A fitted model's guesses (not calculations):

## a-Si0.41Y0.35Al0.24O1.705
an ML model of a learned potential results
mass density ρ_m: 3.5 g/cm³

## amorphous silicon lanthanum oxynitride (La/(Si+La) = 0.25, N/(N+O) = 0.24)
an ML model of a learned potential results
mass density ρ_m: 3.6 g/cm³

## amorphous gallium lanthanum oxynitride (La/(Ga+La) = 0.15, N/(N+O) = 0.2)
an ML model of a learned potential results
mass density ρ_m: 4.7 g/cm³

## a-Si0.54Ta0.37Sr0.09O2.095
an ML model of a learned potential results
mass density ρ_m: 4.3 g/cm³

## a-Ga0.09Ge0.28Si0.2Se0.43
an ML model of a learned potential results
mass density ρ_m: 4.2 g/cm³

## a-Si0.24As0.06Te0.38S0.32
an ML model of a learned potential results
mass density ρ_m: 3.4 g/cm³

## a-Si0.89Sr0.11O1.89
an ML model of a learned potential results
mass density ρ_m: 2.5 g/cm³

## amorphous Si44Ti42V14 oxide
an ML model of a learned potential results
mass density ρ_m: 3.0 g/cm³

## a-Ga0.15Ge0.52S0.33
an ML model of a learned potential results
mass density ρ_m: 4.1 g/cm³

## a-Al0.63Te0.37O1.685
an ML model of a learned potential results
mass density ρ_m: 3.8 g/cm³

## a-Lu0.22Te0.78
an ML model of a learned potential results
mass density ρ_m: 5.5 g/cm³

## amorphous Se36Si64
an ML model of a learned potential results
mass density ρ_m: 3.2 g/cm³